Throughout this document, values are a machine-learned model's estimates of what the named functional would produce, not calculations or measurements. Some random noise has been added.

The predicted interface segregation energy for one Sn atom in place of a host Si atom at the junction of NbAu2 and Si(001) (remark: an idealized interface), using ML-estimated r2SCAN, is -0.3 eV.
The ML-estimated HSE06 data give the association energy (energy released on pairing, with all species neutral) for a complex of a single C atom replacing O and the C-on-O substitution at nearest-neighbour separation in SnO2 (P42/mnm) as 3.0 eV.
According to ML-estimated r2SCAN, the best-site segregation energy for a single Mn interstitial at the interface between WGe2 (MoSi2 type) and Ge(111) (remark: an idealized interface) equals -2.5 eV.
System: a single Hf interstitial at the interface of Co on Si(001) (remark: an idealized interface); functional: ML-estimated r2SCAN; minimum segregation energy (interface minus semiconductor interior, at the most favourable site): -3.23 eV.
Our ML-estimated r2SCAN estimate of the solute segregation energy (energy with the dopant at its preferred interface site less that with it in the semiconductor) for a single N atom replacing Si at the junction of NbGe2 (CrSi2 type) and SiGe(110) (remark: an idealized interface) is -2.50 eV.
The ML-estimated HSE06 prediction for the neutral complex binding energy of a complex of one Hf atom in an interstitial position and one P atom in place of a host O atom at nearest-neighbour separation in β-Ga2O3 is 1.8 eV.
Using ML-estimated r2SCAN, we find that the segregation energy per atom (most stable interface position minus a position inside the semiconductor) for the Ni2Si (Co2Si type)/SiGe(110) interface with S occupying one Si site (remark: an idealized interface) is about -1.93 eV.
The table lists the ML-estimated HSE06 defect-defect binding energy for Pt at an interstitial site directly beside the Br_O substitutional defect in α-Al2O3 (remark: all defects neutral) as 0.5 eV.
Checked the ML-estimated HSE06 binding energy (drop in energy from two distant neutral defects to one neutral pair) for W occupying one Ge site as a nearest neighbour of a single H atom replacing Si in SiGe, ordered as zinc blende (the real alloy is random) and got 1.8 eV.
We report the ML-estimated HSE06 defect binding energy (pair and separate parts all uncharged, positive means bound) for a complex of the O interstitial and Au occupying one Mg site at nearest-neighbour separation in MgO as 0.3 eV.
Using ML-estimated r2SCAN, we find that the best-site segregation energy (interface minus semiconductor interior) for Zn at a site normally held by Si at the interface of Er5Si3 on Si(111) (remark: an idealized interface) is about -1.99 eV.
This section concerns a vacancy whose nearest neighbours include three Sn and one Se in Ge (Fd-3m) (remark: all defects neutral), whose cumulative binding energy in ML-estimated HSE06 is 3.5 eV.
The value we adopt for the ML-estimated r2SCAN segregation energy (dopant energy at the best interface site minus that inside the semiconductor) of the TiCu2Al/Ge(111) heterointerface hosting the Ag_i defect (remark: an idealized interface) is -1.8 eV.
Turning to substitutional Bi on the Al site and Ge substituting for Al on neighbouring sites in zinc-blende AlAs, the ML-estimated HSE06 association energy (energy released on pairing, with all species neutral) amounts to 0.75 eV.
In the ML-estimated HSE06 description of one C atom adsorbed on the sheet as a nearest neighbour of the S adatom in monolayer WS2 (remark: all defects neutral), the defect-defect binding energy is 1.71 eV.
